Approximate values from a learned model for known or invented materials

VAs (Pnma) | ML-r²SCAN | phonon-limited resistivity at 300 K: 60 μΩ cm
BaTi4O9 (Pmmn), interstitial H | an ML model of the study of a defect (r²SCAN, against HSE06's band edges, with one trapped carrier's self-interaction removed) (remark: further charges may be stable) | defect's formation energy in mid-gap, under the growth that favours it: -0.15 eV